Estimated by a model fitted to DFT

When a Ca(001) coating on LaB6(111) is calculated with ML-estimated r2SCAN+rVV10 (remark: this method has passed no lab check, and failed one on pairs that react), the interfacial cleavage energy is 1.43 J/m^2.
When tetragonal MoO2(100)/CuTe(001) is calculated with ML-estimated r2SCAN+rVV10, the work of separation (WoS) is 0.3 J/m^2.
We ran ML-estimated r2SCAN+rVV10 on Ti3AlC(100)/Cu3Au(100) and found that its work of separation (WoS) is 3.22 J/m^2.
We ran ML-estimated r2SCAN+rVV10 on Pnma NiSi(011) on P21/m TiS3(001) (remark: this method failed a lab check: work of separation) and found that its work of separation (WoS) is 0.97 J/m^2.
When CuAl2(110)/K2PtCl4(100) is calculated with ML-estimated r2SCAN+rVV10 (remark: this method failed a lab check: work of separation), the work of separation (WoS) is 0.43 J/m^2.
We ran ML-estimated r2SCAN+rVV10 on NbP(101)/RuO2(110) and found that its work of separation (WoS) is 2.8 J/m^2.
When I41md NbP(101) on R-3m CuInO2(01-12) is calculated with ML-estimated r2SCAN+rVV10 (remark: this method failed a lab check: work of separation), the work of separation (WoS) is 2.38 J/m^2.
When InP(111)A/GaGeTe(0001) is calculated with ML-estimated r2SCAN+rVV10, the work of separation (WoS) is 0.33 J/m^2.
We ran ML-estimated r2SCAN+rVV10 on an Al(001) coating on BaSO4(100) (remark: this method failed a lab check: a work of adhesion's change between two substrates) and found that its interfacial cleavage energy is 0.52 J/m^2.
We ran ML-estimated r2SCAN+rVV10 on In(110)/CdAs2O6(10-10) (remark: this method failed a lab check: work of separation) and found that its work of separation (WoS) is 1.57 J/m^2.
We ran ML-estimated r2SCAN+rVV10 on Fe(111)/MgO2H2(0001) (remark: this method failed a lab check: work of separation) and found that its work of separation (WoS) is 0.45 J/m^2.
We ran ML-estimated r2SCAN+rVV10 on Ru4Si3(001)/Y2MoO6(010) (remark: this method failed a lab check: work of separation) and found that its work of separation (WoS) is 1.73 J/m^2.
When LaMg(110)/SiGe(110) is calculated with ML-estimated r2SCAN+rVV10 (remark: this method failed a lab check: work of separation), the work of separation (WoS) is 2.72 J/m^2.
When MgAu(111)/PrCd(111) is calculated with ML-estimated r2SCAN+rVV10, the work of separation (WoS) is 2.19 J/m^2.
When HgPo(100)/Cu2WS4(001) is calculated with ML-estimated r2SCAN+rVV10 (remark: this method failed a lab check: work of separation), the work of separation (WoS) is 0.26 J/m^2.
When Pm-3m BaSnO3(110) on I-42d MgSiAs2(101) is calculated with ML-estimated r2SCAN+rVV10, the work of separation (WoS) is 1.48 J/m^2.
When MgB9N(0001)/SnSe(100) (Pnma) is calculated with ML-estimated r2SCAN+rVV10, the work of separation (WoS) is 0.87 J/m^2.
We ran ML-estimated r2SCAN+rVV10 on P-62m TaN(10-10) on Pmmn Cu3Al(100) and found that its work of separation (WoS) is 3.2 J/m^2.
We ran ML-estimated r2SCAN+rVV10 on CoGa(110)/YSF(10-10) (remark: this method failed a lab check: work of separation) and found that its work of separation (WoS) is 0.68 J/m^2.
When hexagonal GaN(10-10)/CdP2(010) is calculated with ML-estimated r2SCAN+rVV10, the work of separation (WoS) is 0.93 J/m^2.
We ran ML-estimated r2SCAN+rVV10 on Zr(10-10)/Ta3B2(100) and found that its work of separation (WoS) is 4.75 J/m^2.
When an In(101) coating on SrO-ended SrTiO3(001) is calculated with ML-estimated r2SCAN+rVV10 (remark: this method failed a lab check: a work of adhesion's change between two substrates), the interfacial cleavage energy is 0.62 J/m^2.
We ran ML-estimated r2SCAN+rVV10 on LuPO4(110)/MgTa2O6(100) and found that its work of separation (WoS) is 2 J/m^2.
When MoN(10-11)/InF3(01-12) is calculated with ML-estimated r2SCAN+rVV10 (remark: this method failed a lab check: work of separation), the work of separation (WoS) is 1.83 J/m^2.